Estimates for ideal, clean interfaces

{"formula": "hexagonal Mg (101̄0) deposited on orthorhombic RuSb₂ (110)", "xc": "ML-estimated r²SCAN+rVV10", "remark": "this method failed a lab check: work of separation", "work of separation [J/m²]": 1.5}
{"formula": "cubic NaCl (100) deposited on hexagonal BaAgP (101̄0)", "xc": "ML-estimated r²SCAN+rVV10", "work of separation [J/m²]": 0.3}
{"formula": "Pm-3m Ca3BiN(110) on Pm-3m KMgH3(110)", "xc": "ML-estimated r²SCAN+rVV10", "work of separation [J/m²]": 0.7}
{"formula": "La(001) on Nb-ended Nb2AlC(0001) (211 MAX structure)", "xc": "ML-estimated r²SCAN+rVV10", "remark": "this method has passed no lab check, and failed one on pairs that react", "work of separation [J/m²]": 2.9}
{"formula": "kesterite-type Cu₂ZnSnS₄ (001) deposited on orthorhombic antiperovskite Ba₃GeO (010)", "xc": "ML-estimated r²SCAN+rVV10", "work of separation [J/m²]": 1.8}
{"formula": "MgSiN₂ (100)/Zr (0001) interface", "xc": "ML-estimated r²SCAN+rVV10", "remark": "this method failed its lab check", "work of separation [J/m²]": 2.7}
{"formula": "Fm-3m HoAs(100) on I4/mmm Pa(101)", "xc": "ML-estimated r²SCAN+rVV10", "work of separation [J/m²]": 2.2}
{"formula": "cubic ZrRh₃ (100) deposited on tetragonal PrOI (001)", "xc": "ML-estimated r²SCAN+rVV10", "remark": "this method failed a lab check: work of separation", "work of separation [J/m²]": 1}
{"formula": "cubic SrTiO₃ (110) deposited on cubic RbCl (100)", "xc": "ML-estimated r²SCAN+rVV10", "work of separation [J/m²]": 0.4}
{"formula": "cubic ScAl₃ (111) deposited on face-centered cubic Au (100)", "xc": "ML-estimated r²SCAN+rVV10", "work of separation [J/m²]": 3.1}
{"formula": "hexagonal Co (0001) deposited on rutile-type RuO₂ (101)", "xc": "ML-estimated r²SCAN+rVV10", "work of separation [J/m²]": 3}
{"formula": "face-centered cubic Pd (111) deposited on orthorhombic LaBO₃ (100)", "xc": "ML-estimated r²SCAN+rVV10", "remark": "this method failed a lab check: work of separation", "work of separation [J/m²]": 1.2}
{"formula": "trigonal SiTe₂ (0001) deposited on trigonal Se (101̄0)", "xc": "ML-estimated r²SCAN+rVV10", "remark": "this method failed a lab check: work of separation", "work of separation [J/m²]": 0.2}
{"formula": "Cmcm DyCl3(001) on Pm-3m BaZrO3(100)", "xc": "ML-estimated r²SCAN+rVV10", "work of separation [J/m²]": 0.4}
{"formula": "high-temperature BaGeO₃ (001) deposited on high-temperature BaSiO₃ (001)", "xc": "ML-estimated r²SCAN+rVV10", "work of separation [J/m²]": 1.2}
{"formula": "cubic Cs₂SnCl₆ (100) deposited on cubic LiCl (100)", "xc": "ML-estimated r²SCAN+rVV10", "work of separation [J/m²]": 0.2}